Surrogate-model predictions

According to estimated HSE06, an In_Hf-Ta_Hf pair in HfO₂ (Pca2₁) has an E_bind (positive if bound) for (In_Hf-Ta_Hf)⁶⁻ from In_Hf⁻ + Ta_Hf⁵⁻ of -0.49 eV.
At the estimated HSE06 level, a Be_Si-Zn_Si pair in 4H-SiC (remark: shallow levels aren't counted) shows a transition level ε(2−/3−) measured down from the CBM of 1.56 eV.